Surrogate-model predictions

When tetragonal CuAl2 (110) on cubic TaIr3 (111) is calculated with ML-estimated r2SCAN+rVV10, the interface separation energy is 4.57 J m-2. We ran ML-estimated r2SCAN+rVV10 on Cmcm ScGe2(001) on Pm-3m K3OI(100) (remark: this method failed a lab check: work of separation) and found that its interface separation energy is 1.29 J m-2.